Rough figures, taken from calculations and perturbed at random

Crystal & Symmetry & System & Functional & Remark & Barrier to migration along the (1 0 0) plane [eV] \\
\hline
monoclinic HfO₂ & #14 & Ni hopping between interstitial positions, monoclinic, q=+2 & approximate DFT (r2SCAN) & At the highest saddle the closed shell isn't the lowest electronic state; If the spin changes on the way, to 2 unpaired electrons, the barrier in r2SCAN could be as low as 3.27 eV; If the spin changes on the way, to 2 unpaired electrons, the barrier in HSE06 could be as low as 3.10 eV & 4.13 \\